Estimated by a model fitted to DFT

According to ML-estimated r2SCAN+rVV10, PrH2(110)/AuZn(100) has a work of separation of 1.9 J/m².